Properties predicted by machine learning for possibly hypothetical materials:

When trigonal Na3V3O8(0001) surface (P-3, trigonal) is calculated with ML-DFT-r2SCAN, the adsorption energy of H by r2SCAN is -0.19 eV.

When hexagonal LaRh6Si3Ba(10-11) surface (P-6m2, hexagonal) is calculated with ML-RPBE, the adsorption energy of CH3 by RPBE is 0.44 eV.

When tetragonal CaY2Te4(102) surface (I-42d, tetragonal) is calculated with ML-BEEF-vdW, on RPBE's structures, the adsorption energy of CO by BEEF-vdW is -0.61 eV.

We ran ML-DFT-r2SCAN on hexagonal Ac3NiAlO7(31-40) surface (P63, hexagonal) and found that its adsorption energy of H2O by r2SCAN is -1.18 eV.

We ran an ML model of the study of adsorption in HSE06 (starting from r2SCAN+rVV10's structures) on triclinic Ag2HgGeTe2S2(012) surface (P1, triclinic) and found that its adsorption energy of C by HSE06 is 4.50 eV.

When the (012) surface of VRuPt2 (Pmmn) is calculated with ML-RPBE, the adsorption energy of H by RPBE is -0.51 eV.

We ran ML-RPBE on the (110) surface of LaAu3O4 (Pm-3n) and found that its adsorption energy of H by RPBE is -0.97 eV.

When tetragonal ScNi4B4(100) surface (P42/n, tetragonal) is calculated with ML-RPBE, the adsorption energy of O by RPBE is -1.55 eV.

We ran ML-DFT-r2SCAN on the (113) surface of Mg2GaSi (Amm2) and found that its adsorption energy of O by r2SCAN is -1.66 eV.

When tau-boride Ta2Co21B6(110) surface is calculated with ML-RPBE, the adsorption energy of N by RPBE is -1.28 eV.

When tetragonal Sr2CaLaIr(001) surface (P4/mmm, tetragonal) is calculated with an ML model of the study of adsorption in HSE06 (starting from r2SCAN+rVV10's structures), the adsorption energy of O by HSE06 is -2.30 eV.

When orthorhombic PuIn4(100) surface (Imma, orthorhombic) is calculated with ML-RPBE, the adsorption energy of N by RPBE is -0.40 eV.